ML-r2SCAN+U and HSE06 gives BiIn2F9 (space group C2) a centre of the most intense infrared absorption band of 433 cm⁻¹.

ML-r2SCAN+rVV10 and r2SCAN predicts that AgSc5Te8 (space group F-43m) has a centre of the most intense infrared absorption band of 193 cm⁻¹.

ML-r2SCAN+U and HSE06 predicts that TlYMo3O8 (space group P3m1) has a centre of the most intense infrared absorption band of 515 cm⁻¹.

ML-r²SCAN predicts that Cs2TiSiO5 (space group P4/nmm) has a centre of the most intense infrared absorption band of 826 cm⁻¹.

ML-PBEsol+U predicts that Ho5Os2O12 (space group C2/m) has a centre of the most intense infrared absorption band of 400 cm⁻¹.

ML-r²SCAN predicts that LaB2O4F (space group P-1) has a centre of the most intense infrared absorption band of 1275 cm⁻¹.

ML-r²SCAN predicts that BaHCl (space group P4/nmm) has a centre of the most intense infrared absorption band of 683 cm⁻¹.

ML-r2SCAN+rVV10 and r2SCAN gives Ba5Al4Se4S7 (space group Imm2) a centre of the most intense infrared absorption band of 390 cm⁻¹.

ML-r²SCAN gives CuAl2O3(OH) (space group Pmn21) a centre of the most intense infrared absorption band of 1450 cm⁻¹.

ML-r2SCAN+rVV10 and r2SCAN gives SrBi2Se4 (space group Pnma) a centre of the most intense infrared absorption band of 81 cm⁻¹.

ML-PBEsol+U gives Mg6RuO8 (space group Fm-3m) a centre of the most intense infrared absorption band of 456 cm⁻¹.

ML-r2SCAN+rVV10 and r2SCAN predicts that BaCaZnSb2 (space group P-1) has a centre of the most intense infrared absorption band of 160 cm⁻¹.

ML-r²SCAN predicts that Na2SrP4O12 (space group P4/nbm) has a centre of the most intense infrared absorption band of 970 cm⁻¹.

ML-r2SCAN+U and HSE06 predicts that CuCaF6 (space group P-1) has a centre of the most intense infrared absorption band of 532 cm⁻¹.

ML-r²SCAN gives YTe2As3O13 (space group Cc) a centre of the most intense infrared absorption band of 696 cm⁻¹.

ML-r²SCAN gives WN2 (space group P63/mmc) a centre of the most intense infrared absorption band of 680 cm⁻¹.